Neural-network predictions for materials that may not exist (not calculations):

CaY2Se4 in I-42d
functional: ML-r²SCAN+rVV10
vibrational free energy (200 K): -0.3 meV/atom

triclinic Zn3Sr2BaS3O3 in P1
functional: ML-DFT-r2SCAN
vibrational free energy (200 K): 19.8 meV/atom